| formula | space group | system | theory | remark | result |
|---|---|---|---|---|---|
| Ba8InGe6 | #62 | - | ML-r2SCAN | - | B0 29 GPa |
| Ca2Mg5As3N2 | I4/mmm | - | ML-r2SCAN | - | predicted bandgap energy 0.0 eV |
| CuAu(101) on MgO(001) | - | - | ML-r2SCAN+rVV10 with HSE06 band edges | - | barrier height ΦBn 4.1 eV |
| a-AlTaO4 gate dielectric on Ge | - | - | ML-r2SCAN with hybrid band edges | a learned potential made the glass; this method failed a lab check | CBO (AlTaO4 relative to Ge) 2.2 eV |
| ZnTe0.4375Se0.5625/AlP0.4375As0.5625 heterojunction, strained to InP (001) | - | - | ML-HSE06 + SOC | this method failed a lab check | CBM of AlAs0.5625P0.4375 relative to ZnSe0.5625Te0.4375 -0.3 eV |
| Lu5Gd3O12 | #1 | - | ML-HSE06 | - | predicted bandgap energy 5.4 eV |
| VTe2/ZrNCl monolayer contact | - | - | ML-r2SCAN+rVV10 | - | unrelaxed W_sep 0.2 J m⁻² |
| melt-quenched amorphous GeAsSe (atomic ratio Ge:As:Se = 51:18:31) | - | - | ML-r2SCAN+rVV10 | a learned potential made the glass | Young's modulus 41 GPa |
| cubic CsHgF3(110)/hexagonal MoSe2(0001) heterojunction | - | - | ML-r2SCAN+rVV10 with HSE06 band edges | - | VBM of CsHgF3 relative to MoSe2 -1.7 eV |
| V6NiAg | Pm-3 | (100) surface | ML-RPBE | - | C adsorption energy (RPBE) 0.4 eV |
| Al0.5Ga0.5As0.9375Sb0.0625/Ga0.4375In0.5625P heterojunction, strained to Al0.6875Ga0.3125As (001) | - | - | ML-HSE06 + SOC | this method failed a lab check | VBM of Al0.5Ga0.5As0.9375Sb0.0625 relative to In0.5625Ga0.4375P 0.3 eV |
| K2SeCl4 | #139 | - | ML-r2SCAN+rVV10 | - | effective mass (holes) 11 m₀ |
| PtGa2S4 | I-42m | at 300 K | ML-r2SCAN | - | isotopically pure lattice thermal conductivity 17 W/(m K) |
| Ba2YFe3O8 | #123 | T = 300 K | ML-r2SCAN+U | - | isotopically pure lattice thermal conductivity 4 W/(m K) |
| HgBeS2 | #122 | - | ML-HSEsol | without LO-TO splitting | highest optical phonon frequency at Γ 546 cm^-1 |
| Ir2Pd6BeSi3 | #115 | (110) slab | ML-r2SCAN | - | γ_surf 1.9 J m⁻² |